Machine-learning estimates for materials that may not exist

GaN(0001) covered by Y5Si3 / ML-r²SCAN with HSE06 band edges (remark: this method failed a lab check) / n-type Schottky barrier height 0.52 eV
Fr2PtO2 in I4/mmm, no. 139 / ML-r²SCAN+rVV10 / effective hole mass 6.8 m_e
Ho2Al3Co2Ag in R3m, no. 160 / ML-r2SCAN meta-GGA / enthalpy of formation -0.38 eV/atom
MgAl2Sn3Ge3C in P-3m1, no. 164 / ML-DFT (PBEsol) / bulk modulus B0 64 GPa
Pnma PtSi(011) on Cm ScAl3N4(010) [wurtzite (11-20)] / ML-r²SCAN+rVV10 with HSE06 band edges (remark: this method failed a lab check) / n-type Schottky barrier height 2.25 eV
Sn3GeSe4 in Pm, no. 6, substitutional fluorine impurity at the selenium site (F_Se), at the defect's most favorable μ limit / ML-r²SCAN+rVV10 with HSE06 band edges (remark: further charges may be stable) / formation energy (EF = Eg/2) 1.06 eV
ScPt2Si2 in I4/mmm / ML-r2SCAN meta-GGA / plasma energy 5.01 eV
Pd4Cu4Zn(112) surface in I4/mmm, no. 139 / ML-RPBE / RPBE adsorption energy of H -0.28 eV
TlGaF6 in R-3 / ML-r2SCAN meta-GGA / static dielectric constant κ 7.6
monolayer WSSe (Se side down) on Cu(100) / ML-r²SCAN+rVV10 / ideal work of separation (unrelaxed) 0.83 J m-2
CuTa2O5 in Cmcm, no. 63 / ML-r2SCAN meta-GGA / intrinsic resistivity at 300 K 87 μΩ cm
Co (cobalt) in Fm-3m, no. 225, Y in dilute solid solution / ML-r2SCAN meta-GGA / E_sol relative to the pure solute element 1.85 eV
amorphous Cu46Au32Nb22 oxide / ML-r²SCAN+rVV10 (remark: a learned potential made the glass) / density (d) 6.96 g cm⁻³
Ni6Ge2P in P-62m, (11-21) surface / ML-r2SCAN meta-GGA / E_vac − EF 4.87 eV
Mn (manganese) in I-43m, no. 217, In in dilute solid solution / ML-r2SCAN meta-GGA / E_sol relative to the pure solute element -0.15 eV
In0.5Ga0.5As0.0625Sb0.9375–Ga0.0625In0.9375As heterointerface, (110) orientation, at the in-plane lattice constant of GaSb / ML-HSE06 + SOC (remark: this method failed a lab check) / valence band discontinuity ΔEv (positive if higher in In0.5Ga0.5As0.0625Sb0.9375) 0.74 eV